Surrogate-model predictions

{"formula": "GaN", "case": "Pd_i in charge state +1, wurtzite", "xc": "surrogate r2SCAN", "migration energy [eV]": 0.66}
{"formula": "ZnTe", "case": "vacancy-mediated Re_Zn (V_Zn partner) [-2], zinc-blende", "xc": "estimated r2SCAN", "activation energy for migration [eV]": 1.59}
{"formula": "CoSi2", "sg": "Fm-3m", "case": "Ni on the Co site paired with a Co vacancy, fluorite-type", "xc": "surrogate r2SCAN", "rate-limiting migration barrier [eV]": 2.57}
{"formula": "SiC", "sg": "F-43m", "case": "+2 state of W(i), 3C", "xc": "surrogate r2SCAN", "hopping barrier for long-range diffusion [eV]": 2.06}
{"formula": "HfO2", "case": "Co atom at an interstitial site [+3], monoclinic", "xc": "surrogate HSE06", "activation energy for migration [eV]": 3.74}
{"formula": "β-Ga2O3", "case": "O-site Te with an adjacent O vacancy in the 0 charge state", "xc": "ML-predicted r2SCAN", "migration barrier [eV]": 3.9}
{"formula": "LaAlO3", "sg": "R-3c", "case": "Y migration by the interstitial mechanism, rhombohedral, charge +3", "xc": "ML-predicted HSE06", "migration barrier [eV]": 1.84}
{"formula": "ZnS", "sg": "F-43m", "case": "Ti interstitial with charge +1, zinc-blende", "xc": "ML-predicted r2SCAN", "migration enthalpy [eV]": 1.36}
{"formula": "C", "sg": "Fd-3m", "case": "O interstitial [+2], diamond-cubic", "xc": "estimated r2SCAN", "rate-limiting migration barrier [eV]": 3.85}
{"formula": "ZnSe", "case": "vacancy-assisted S on Se sites (with V_Se) carrying total charge -2, zinc-blende", "xc": "ML-r2SCAN", "migration barrier [eV]": 2.46}
{"formula": "bulk 2H-WSe2", "case": "Ti on interstitial sites, q = 0", "xc": "ML-predicted HSE06", "migration barrier [eV]": 1.5}
{"formula": "BeO", "sg": "P63mc", "case": "migration of interstitial Pt, wurtzite, charge +2", "xc": "estimated HSE06", "energy barrier for diffusion (excluding formation) [eV]": 1.71}
{"formula": "bixbyite Sc2O3", "case": "Fe interstitial in the +3 charge state", "xc": "surrogate HSE06", "migration barrier [eV]": 1.58}
{"formula": "C54 TiSi2", "case": "Hf_Si + V_Si complex", "xc": "ML-estimated r2SCAN", "migration barrier [eV]": 1.72}
{"formula": "BAs", "case": "Ta interstitial in charge state +4, zinc-blende", "xc": "surrogate r2SCAN", "hopping barrier for long-range diffusion [eV]": 2.69}
{"formula": "MgO", "case": "B_Mg–V_Mg complex in the -1 charge state, rock-salt", "xc": "estimated r2SCAN", "long-range migration barrier [eV]": 2.13}
{"formula": "Rh", "sg": "Fm-3m", "case": "As migration by the vacancy mechanism, fcc, on Rh's site, paired with a vacancy of Rh", "xc": "ML-estimated r2SCAN", "kinetic barrier to long-range diffusion [eV]": 1.41}
{"formula": "TiO2", "case": "Sn in interstitial configuration carrying total charge +2, anatase", "xc": "estimated r2SCAN", "migration barrier [eV]": 1.19}
{"formula": "Cu2O", "case": "interstitial Cr atoms, q = +1, cuprite", "xc": "surrogate r2SCAN", "activation energy for migration [eV]": 0.5}
{"formula": "GaP", "sg": "F-43m", "case": "Au in interstitial configuration in charge state +1, zinc-blende", "xc": "ML-r2SCAN", "migration barrier [eV]": 0.54}
{"formula": "orthorhombic Si2N2O", "case": "mobile interstitial C in charge state -2", "xc": "estimated HSE06", "migration barrier [eV]": 1.29}
{"formula": "NiSi", "case": "In_Ni-V_Ni pair, orthorhombic", "xc": "ML-predicted r2SCAN", "migration barrier [eV]": 2.62}
{"formula": "GaSb", "sg": "F-43m", "case": "Be_int in charge state +2, zinc-blende", "xc": "surrogate HSE06", "migration barrier [eV]": 0.59}
{"formula": "α-quartz SiO2", "case": "H atom at an interstitial site with charge -1", "xc": "estimated r2SCAN", "migration barrier [eV]": 0.83}